Predictions of a model fitted to DFT for materials that may not exist (not calculations).

Q: What does ML-r²SCAN+rVV10 give for amorphous Si87Ti13 oxynitride with 91% N (remark: a learned potential made the glass)?
A: The formation energy is -1.32 eV/atom.

Task: estimate the ML-r²SCAN+rVV10 with HSE06 band edges result for the tetragonal zirconia (100)/beryllium selenide (110) heterojunction.
Answer: valence offset (film less substrate) -3.18 eV

Task: estimate the ML-DFT (r2SCAN) result for Ca2Mg(AlO3)2 (space group C2/m).
Answer: electronic permittivity 3.13

Task: estimate the ML-r²SCAN+rVV10 with HSE06 band edges result for monolayer SnS on Pb(111) (remark: this method failed a lab check).
Answer: electron barrier 0.77 eV

Task: estimate the ML-vdW-DF3-opt2 result for La2MgNi3Sb4 (space group P63mc).
Answer: energy of formation -0.72 eV per atom

Task: estimate the ML-DFT (r2SCAN) result for the (110) BeAl2SiN4 surface (space group I-42m).
Answer: ionization potential 5.88 eV

Q: What does ML-DFT (r2SCAN) give for melt-quenched amorphous B21Si12.7Al3.7O62.5 (remark: a learned potential made the glass)?
A: The static dielectric constant is 3.76.

Task: estimate the ML-DFT (r2SCAN) result for the (010) Na8CN2 surface (space group C2/m).
Answer: work function 2.62 eV